Formula; Space group; Theory; Result
AuRh₂SrC; P4/mmm; ML-r²SCAN; reflectance (633 nm) 53 %
Ca5Ge2B2N8; C2/m; ML-r²SCAN; magnetic moment 0.00 μB per atom
Na26GaNb7O32; P1; ML-r²SCAN; electron density of states mass 0.9 m_e
Sr2CuN2; I4/mmm; ML-r2SCAN+rVV10; states at Fermi level 0.52 per eV per atom